crystal & space group & system & method & remark & (0/−1) charge transition level above the VBM [eV] \\
\hline
tetragonal KTlRe₂O₈ & #82 & antisite Re on the K sublattice & ML-DD-RSH-CAM & further charges may be stable & 4.82 \\
orthorhombic Ba₂CaBi₂ & #36 & substitutional K on the Ba site & ML-HSE06 & further charges may be stable & 0.04 \\
tetragonal LiNaLaNbO₅ & #129 & substitutional In on the Nb site & ML-DD-RSH-CAM & further charges may be stable & 2.50 \\
Zn2BPN4 & I-4 & N on B's site & ML-r2SCAN with HSE06 band edges & further charges may be stable & 2.64 \\
tetragonal Ag₂ZnGeTe₄ & #82 & vacant Ag site & ML-DD-RSH-CAM & further charges may be stable & 0.02 \\
cubic Th₂Np₂N₇ & #227 & antisite Th on the Np sublattice & ML-HSE06 & further charges may be stable & 0.42 \\
MnS2 & R3m & S vacancy & ML-DD-RSH-CAM & further charges may be stable & 0.65 \\
huntite (CaMg₃(CO₃)₄) & - & substitutional Li on the Ca site & ML-HSE06 & further charges may be stable & 0.78 \\
AgB3As2Se2 & P-4m2 & Ag vacancy & ML-r2SCAN with HSE06 band edges & further charges may be stable & 0.08 \\
orthorhombic Y₈Zn₃HgTe₁₆ & #62 & antisite Te on the Zn sublattice & ML-r2SCAN with HSE06 band edges & further charges may be stable & 0.95 \\
orthorhombic InGaAlSb₃ & #44 & substitutional Mg on the Ga site & ML-r2SCAN+rVV10 with HSE06 band edges & further charges may be stable & 0.01 \\
monoclinic InAl₂As₃ & #9 & vacant As site & ML-r2SCAN+rVV10 with HSE06 band edges & further charges may be stable & 1.04 \\
monoclinic CaAl₂O₄ & #11 & substitutional Gd on the Ca site & ML-HSE06 & further charges may be stable; 4f levels left out & 6.47 \\
AmPO4 & Cmcm & Mg on Am's site & ML-HSE06 & further charges may be stable & 0.69 \\
La2Ge3N4 & P-421m & La on N's site & ML-HSE06 & further charges may be stable & 1.45 \\
KGaSeO & I212121 & C on O's site & ML-r2SCAN with HSE06 band edges & further charges may be stable & 2.35 \\
triclinic Li₂BiSbS₄ & #2 & antisite S on the Sb sublattice & ML-r2SCAN+rVV10 with HSE06 band edges & further charges may be stable & 0.68 \\
monoclinic BiSb₇Te₁₂ & #12 & substitutional N on the Sb site & ML-HSE06 & further charges may be stable & 0.10 \\
hexagonal Y₃CuSnS₇ & #173 & substitutional Sb on the S site & ML-DD-RSH-CAM & further charges may be stable & 1.75 \\
rhombohedral YGaO₂ & #166 & substitutional Mg on the Y site & ML-r2SCAN with HSE06 band edges & further charges may be stable & 0.15 \\
monoclinic Zn₃SeS₂ & #15 & native S interstitial & ML-r2SCAN+rVV10 with HSE06 band edges & further charges may be stable & 2.17 \\
monoclinic YBSe₃O₁₂ & #15 & substitutional Mg on the Y site & ML-HSE06 & further charges may be stable & 1.07 \\
Si2SeS3 & Cm & Zr on Se's site & ML-r2SCAN+rVV10 with HSE06 band edges & further charges may be stable & 2.88 \\
ZnV2O6 & Pbcn & Si on V's site & ML-HSE06 & further charges may be stable & 1.22 \\
tetragonal Ag₂InFeTe₄ & #82 & vacant Fe site & ML-HSE06 & further charges may be stable & 0.34 \\
tetragonal Cd₂SeTe & #115 & substitutional H on the Se site & ML-r2SCAN+rVV10 with HSE06 band edges & further charges may be stable & 1.26 \\
AlN & Fm-3m & C on N's site & ML-HSE06 & further charges may be stable & 0.81 \\
monoclinic Rb₂MgZr₂Se₆ & #12 & substitutional N on the Zr site & ML-r2SCAN+rVV10 with HSE06 band edges & further charges may be stable & 0.73 \\
tetragonal ZnSiAs₂ & #122 & substitutional P on the Si site & ML-r2SCAN with HSE06 band edges & further charges may be stable & 1.48 \\
monoclinic NaPbB₅O₉ & #14 & substitutional Al on the B site & ML-HSE06 & further charges may be stable & 5.21 \\
rhombohedral GeS₂O₄ & #166 & vacant S site & ML-HSE06 & further charges may be stable & 2.24 \\
cubic ZnBe₃Se₄ & #215 & substitutional Mn on the Zn site & ML-HSE06 & further charges may be stable & 3.17 \\